# A fitted model's guesses for possibly hypothetical materials

Within ML-r2SCAN+U, Ba3Mn2HfO9 [P63/mmc] is found to have a ΔHf of -2.96 eV per atom. Nb13In3Mo5Pd [Immm] was studied in ML-r2SCAN, where its ΔHf equals -0.08 eV per atom.